# Predictions of a model fitted to DFT for possibly hypothetical materials

ML-r2SCAN meta-GGA run on Na2WSe4O12 [P-1], at 300 K finished: lattice thermal conductivity without isotope scattering = 1.06 W/m·K